Estimated by a model fitted to DFT

P-421c Pd4Se(110) on F-43m ErNiSb(110); ML-estimated r2SCAN+rVV10 (remark: this method failed a lab check: work of separation); work of separation per unit area 3.09 J m⁻²
Cmcm ZrSi(010)/Ima2 Ca₂Al₂O₅(110) stack; ML-estimated r2SCAN+rVV10 (remark: this method failed a lab check: work of separation); work of separation per unit area 1.02 J m⁻²
P6₃/mmc Ti₂GaC(0001)/P6₃/mcm Sc₅Ge₃(101̄0) stack; ML-estimated r2SCAN+rVV10; work of separation per unit area 3.64 J m⁻²
Fd-3m LaMg2(111) on I4/mcm Hf2Ge(112); ML-estimated r2SCAN+rVV10; work of separation per unit area 2.57 J m⁻²
Pnma MoGe2(001) on P21/m V2O5(001); ML-estimated r2SCAN+rVV10 (remark: this method failed a lab check: work of separation); work of separation per unit area 2.56 J m⁻²
I4/mmm PbF₄(001)/Pm3̄m ScF₃(100) stack; ML-estimated r2SCAN+rVV10; work of separation per unit area 0.75 J m⁻²
P6₃/mmc Os(0001)/I4₁/amd MoB(001) stack; ML-estimated r2SCAN+rVV10; work of separation per unit area 5.43 J m⁻²
R-3m PtCoO2(0001) on Pnma BiF3(100); ML-estimated r2SCAN+rVV10 (remark: this method failed a lab check: work of separation); work of separation per unit area 2.09 J m⁻²
Fm3̄m Al(111)/I4/mcm CuAl₂(211) stack; ML-estimated r2SCAN+rVV10; work of separation per unit area 2.15 J m⁻²
Fm3̄m ThN(100)/Fd3̄m Ca₂Ta₂O₇(100) stack; ML-estimated r2SCAN+rVV10 (remark: this method failed a lab check: work of separation); work of separation per unit area 1.65 J m⁻²
Pnma SrNbO₃(010)/Im3̄m W(100) stack; ML-estimated r2SCAN+rVV10; work of separation per unit area 3.19 J m⁻²
P4₂/nmc ZrO₂(100)/Ama2 Sr₂GeSe₄(100) stack; ML-estimated r2SCAN+rVV10; work of separation per unit area 0.84 J m⁻²
I4̄2d CuAlTe₂(103)/Fm3̄m BaF₂(110) stack; ML-estimated r2SCAN+rVV10; work of separation per unit area 0.41 J m⁻²
P6₃/mmc Ru(0001)/R3̄m AgScO₂(112̄0) stack; ML-estimated r2SCAN+rVV10 (remark: this method failed a lab check: work of separation); work of separation per unit area 1.68 J m⁻²
I4/mmm La₂BiO₂(103)/I4/mmm Pt₂Si(100) stack; ML-estimated r2SCAN+rVV10; work of separation per unit area 1.71 J m⁻²
P-3m1 Ti2O(0001) on P42/n Nb3Si(110); ML-estimated r2SCAN+rVV10; work of separation per unit area 4.61 J m⁻²
Pm3̄m BaSnO₃(110)/Pm3̄m Ca₃BiN(110) stack; ML-estimated r2SCAN+rVV10; work of separation per unit area 1.2 J m⁻²
Fm3̄m Cu(100)/Pna2₁ BiInO₃(110) stack; ML-estimated r2SCAN+rVV10 (remark: this method failed a lab check: work of separation); work of separation per unit area 0.9 J m⁻²
I4/mmm WSi2(101) on Pnma SrH2(011); ML-estimated r2SCAN+rVV10 (remark: this method failed a lab check: work of separation); work of separation per unit area 1.29 J m⁻²
Fd3̄m Si(100)/P3̄m1 MgO₂H₂(0001) stack; ML-estimated r2SCAN+rVV10; work of separation per unit area 0.3 J m⁻²
Cmcm Fe₃Al₂Si₄(021)/Fd3̄m Si(110) stack; ML-estimated r2SCAN+rVV10 (remark: this method failed a lab check: work of separation); work of separation per unit area 2.65 J m⁻²
P63/mmc Zr(10-11) on Fm-3m VN(100); ML-estimated r2SCAN+rVV10; work of separation per unit area 3.46 J m⁻²
P4₂/mnm GeO₂(100)/Fd3̄m ZnRh₂O₄(100) stack; ML-estimated r2SCAN+rVV10; work of separation per unit area 1.3 J m⁻²
Pbam Y₄C₅(100)/I4/mcm Co₂B(110) stack; ML-estimated r2SCAN+rVV10; work of separation per unit area 2.58 J m⁻²